Machine-learning estimates, not calculations

film of MgAg(100) [Pm-3m] on IrO2(110) [P42/mnm] by ML-predicted r²SCAN+rVV10 -> work of separation per unit area 4.11 J/m²
film of YPd3(111) [Pm-3m] on CaNb2O4(010) [Pbcm] by ML-predicted r²SCAN+rVV10 (remark: this method failed a lab check: work of separation) -> work of separation per unit area 1.46 J/m²
I41/amd HfSiO4(100) on P-3m1 Pr2O3(0001) by ML-predicted r²SCAN+rVV10 -> work of separation per unit area 1.74 J/m²
film of ZrW2(110) [Fd-3m] on SrHg(110) [Pm-3m] by ML-predicted r²SCAN+rVV10 -> work of separation per unit area 2.49 J/m²
Pm-3m PdCu3(100) on Fd-3m Si(100) by ML-predicted r²SCAN+rVV10 (remark: this method failed a lab check: work of separation) -> work of separation per unit area 4.13 J/m²
film of CrSb(10-10) [P63/mmc] on SrSnO3(001) [Pnma] by ML-predicted r²SCAN+rVV10 (remark: this method failed a lab check: work of separation) -> work of separation per unit area 1.73 J/m²
film of YbIn(110) [Pm-3m] on Li2Te(110) [Fm-3m] by ML-predicted r²SCAN+rVV10 (remark: this method failed a lab check: work of separation) -> work of separation per unit area 0.81 J/m²
film of BiFeO3(11-20) [R3c] on Cu2WS4(001) [I-42m] by ML-predicted r²SCAN+rVV10 -> work of separation per unit area 0.4 J/m²
film of Cu3Au(110) [Pm-3m] on Sr2SnS4(100) [Ama2] by ML-predicted r²SCAN+rVV10 (remark: this method failed a lab check: work of separation) -> work of separation per unit area 1.08 J/m²
Cmcm TlI(010) on F-43m BeS(110) by ML-predicted r²SCAN+rVV10 -> work of separation per unit area 0.28 J/m²
Pm-3m Mg3NF3(100) on I-42d AgAlSe2(101) by ML-predicted r²SCAN+rVV10 -> work of separation per unit area 0.53 J/m²
I4/mmm VNi3(001) on P21/c Ba3As14(010) by ML-predicted r²SCAN+rVV10 (remark: this method failed a lab check: work of separation) -> work of separation per unit area 2.71 J/m²
film of Mo(100) [Im-3m] on KCuO2(110) [Cmcm] by ML-predicted r²SCAN+rVV10 (remark: this method failed a lab check: work of separation) -> work of separation per unit area 4.04 J/m²
film of ScSi(001) [Cmcm] on KMgF3(100) [Pm-3m] by ML-predicted r²SCAN+rVV10 (remark: this method failed a lab check: work of separation) -> work of separation per unit area 0.61 J/m²
film of PdTe(10-10) [P63/mmc] on Ti3Se4(10-10) [P63/m] by ML-predicted r²SCAN+rVV10 -> work of separation per unit area 1.07 J/m²
Pm-3m SrTl(110) on I-42d CuInSe2(110) by ML-predicted r²SCAN+rVV10 (remark: this method failed a lab check: work of separation) -> work of separation per unit area 1.35 J/m²